FeSbAs (space group No. 14)
functional: ML-r2SCAN+rVV10
cohesive energy: 3.6 eV atom⁻¹